Neural-network predictions for materials that may not exist:

Formula & Symmetry & System & Method & Phonon frequency below which 50% of the heat is carried [1/cm] \\
\hline
Sr2TiO4 & Pbam & at 300 K & ML-r2SCAN & 79.1 \\
KSc$_3$F$_{10}$ & Pcc2 & 300 K & ML-r2SCAN & 74.4 \\
LaScAl$_2$O$_6$ & P2$_1$ & 300 K & ML-r2SCAN & 66.6 \\
clinopyroxene CaCoGe$_2$O$_6$ & - & 300 K & ML-r2SCAN+U & 67.3 \\
BaDy$_2$PdSe$_5$ & P4/mbm & 300 K & ML-r2SCAN & 38.1 \\
Ba$_2$Cu$_2$Ta$_2$Te$_2$O$_{13}$ & C2/c & 300 K & ML-r2SCAN & 43.1 \\
CaTiO$_3$ & Pmmn & 300 K & ML-r2SCAN & 133 \\
Hf$_2$GaSb$_2$TePt$_2$Rh & I$\bar{4}$2d & 300 K & ML-r2SCAN & 42.3 \\
ZnGaAlS4 & Imma & at 300 K & ML-r2SCAN & 49.8 \\
CsMnF$_4$ & C2/c & 300 K & ML-r2SCAN+U & 69.2 \\
Si4As2O11 & P1 & at 300 K & ML-r2SCAN & 58.8 \\
Ga$_8$Si$_3$Se$_8$ & I$\bar{4}$2d & 300 K & ML-r2SCAN+rVV10 & 35.8 \\
CsCaAs$_3$S$_9$ & Pnma & 300 K & ML-r2SCAN & 24.1 \\
SrAl$_2$Te$_4$ & P4/nbm & 300 K & ML-r2SCAN+rVV10 & 37.7 \\
Gd$_3$BiO$_7$ & P$\bar{1}$ & 300 K & ML-r2SCAN & 42.9 \\
InGaWO$_6$ & P$\bar{3}$1c & 300 K & ML-r2SCAN & 59.0 \\
BaSr2CaS4 & P2/m & at 300 K & ML-r2SCAN & 46.7 \\
BP & P6$_3$mc & 300 K & ML-r2SCAN+rVV10 & 170 \\
CaCrP2O7 & P21/c & at 300 K & ML-r2SCAN+U & 63.7 \\
Hf2V2O9 & Cmce & at 300 K & ML-r2SCAN+U & 53.0 \\
Y$_4$O$_7$ & P$\bar{1}$ & 300 K & ML-r2SCAN & 66.0 \\
Ag$_3$Cu$_3$As$_2$S$_8$ & P1 & 300 K & ML-r2SCAN & 24.2 \\
Y$_2$Sc$_2$CuNiO$_8$ & P4$_2$/ncm & 300 K & ML-r2SCAN+U & 66.2 \\
AlVO4 & P-1 & at 300 K & ML-r2SCAN & 70.7 \\
Ba$_4$ScGaSb$_4$ & Pmn2$_1$ & 300 K & ML-r2SCAN+rVV10 & 28.8 \\
Na$_3$H$_{24}$C$_{20}$N$_{19}$O$_9$ & P2$_1$/c & 300 K & ML-r2SCAN+U & 47.0 \\
Fe$_2$MoO$_6$ & C2/c & 300 K & ML-r2SCAN+U & 55.6 \\
MgIr$_2$O$_4$ & I4$_1$/amd & 300 K & ML-r2SCAN+U & 65.1 \\
Ba$_8$Ca$_{12}$Sc$_6$Ga$_4$O$_{45}$ & P2$_1$ & 300 K & ML-r2SCAN & 48.5 \\
RhSCl & C2/m & 300 K & ML-r2SCAN+rVV10 & 73.2 \\
Y2In4Fe3S12 & I41/amd & at 300 K & ML-r2SCAN+U & 31.8 \\
KYGeS4 & P21 & at 300 K & ML-r2SCAN+rVV10 & 39.3 \\